Estimated by a model fitted to DFT

Fm-3m NaBr(100) on I4/mmm SnF4(001) | estimated r²SCAN+rVV10 | work of separation: 0.3 J/m²
Pm-3m TiIr3(110) on Fm-3m LaH2(111) | estimated r²SCAN+rVV10 | work of separation: 3.2 J/m²
hexagonal BaAgP(0001)/monoclinic Te2O5(100) interface | estimated r²SCAN+rVV10 | work of separation: 2.3 J/m²
orthorhombic TiGe2(111)/tetragonal NbP(101) interface | estimated r²SCAN+rVV10 | work of separation: 2.5 J/m²
Cmcm TiSi2(010) on Fm-3m LaBi(100) | estimated r²SCAN+rVV10 | work of separation: 1.4 J/m²
cubic Ir(110)/tetragonal Hf3Te2(001) interface | estimated r²SCAN+rVV10 | work of separation: 1.6 J/m²
orthorhombic ScGe(010)/tetragonal Ti5Se4(100) interface | estimated r²SCAN+rVV10 | work of separation: 0.8 J/m²
tetragonal Ta4N5(001)/tetragonal Hf2Si(001) interface | estimated r²SCAN+rVV10 | work of separation: 4 J/m²
pyrite-type PdSb2(111)/tetragonal MnIr(101) interface | estimated r²SCAN+rVV10 | work of separation: 2.6 J/m²
CsCl-type YbIn(111)/trigonal Ni2In3(10-10) interface | estimated r²SCAN+rVV10 | work of separation: 2.5 J/m²
Pm-3m TmIn3(111) on I41md NbP(001) | estimated r²SCAN+rVV10 | work of separation: 3.2 J/m²
anti-ThCr2Si2-type La2BiO2(103)/tetragonal CsN3(112) interface | estimated r²SCAN+rVV10 (remark: this method failed a lab check: work of separation) | work of separation: 0.8 J/m²